Estimates for ideal, clean interfaces

crystal  functional  remark  work of separation [J/m2]
P3_121 IrGe4(10-11)/P4_2/ncm AuI(001) interface  ML-predicted r2SCAN+rVV10  this method failed a lab check: work of separation  0.31
P-31m Ta2N(10-10)/P6_3/mmc Ti2AlC(0001) interface  ML-predicted r2SCAN+rVV10  -  4.2
Cmce Ga(100)/Fm-3m Rh(100) interface  ML-predicted r2SCAN+rVV10  -  4.47
P4/nmm BaHCl(001)/P4/mbm KAlF4(001) interface  ML-predicted r2SCAN+rVV10  -  0.08
Pm-3n W(111)/P6/mmm LaCu2(0001) interface  ML-predicted r2SCAN+rVV10  -  4.55
P6_3mc KSnAs(10-10)/P6_3/mmc MnTe(10-10) interface  ML-predicted r2SCAN+rVV10  -  0.66
Li(110) on Al-ended Ti2AlN(0001) (211 MAX structure)  ML-predicted r2SCAN+rVV10  this method has passed no lab check, and failed one on pairs that react  1.82
Im-3m W(111)/Pm-3m MgPd(111) interface  ML-predicted r2SCAN+rVV10  -  4.76
Fm-3m Ag(111)/Pm-3m BaMoO3(111) interface  ML-predicted r2SCAN+rVV10  -  2.1
Fm-3m Cu(111) on Pm-3m Ti3AlN(111)  ML-predicted r2SCAN+rVV10  -  3.65
Pnma Sb2Se3(100) on Fm-3m ThO2(110)  ML-predicted r2SCAN+rVV10  -  0.4
Fm-3m PaN(100)/I4/mmm Ba2ZnN2(110) interface  ML-predicted r2SCAN+rVV10  this method failed a lab check: work of separation  2.69
Pm-3m PaIr3(111) on P3121 Se(10-10)  ML-predicted r2SCAN+rVV10  this method failed a lab check: work of separation  2.58
Pm-3m ThRh3(111)/R-3m Bi(01-12) interface  ML-predicted r2SCAN+rVV10  -  2.42
Pm-3m YAg(110)/Pnma GeS(001) interface  ML-predicted r2SCAN+rVV10  this method failed a lab check: work of separation  1.71
Fd-3m LiGa(111)/R-3m Bi2GeTe4(0001) interface  ML-predicted r2SCAN+rVV10  this method failed a lab check: work of separation  0.69
Im-3m Nb(110)/Pnma SrCaSi(100) interface  ML-predicted r2SCAN+rVV10  this method failed a lab check: work of separation  1.3
Pbcn V2C(010)/Immm Li2PdO2(011) interface  ML-predicted r2SCAN+rVV10  this method failed a lab check: work of separation  2.96
Fm-3m Ni(111)/P-3m1 MgBr2(0001) interface  ML-predicted r2SCAN+rVV10  this method failed a lab check: work of separation  0.38
I4_1/amd YSi2(101)/C2/m As2Te3(001) interface  ML-predicted r2SCAN+rVV10  this method failed a lab check: work of separation  1.33
Pm-3m TbMg(111)/P6_3/mmc Tm(10-10) interface  ML-predicted r2SCAN+rVV10  -  2.18
P6/mmm VB2(10-11)/R-3m RbTbS2(10-14) interface  ML-predicted r2SCAN+rVV10  this method failed a lab check: work of separation  0.84
P6/mmm YB2(11-20)/P-4m2 AlInP2(112) [zincblende (110)] interface  ML-predicted r2SCAN+rVV10  this method failed a lab check: work of separation  2.28
F-43m CuBr(110)/R-3m AgScO2(0001) interface  ML-predicted r2SCAN+rVV10  -  0.77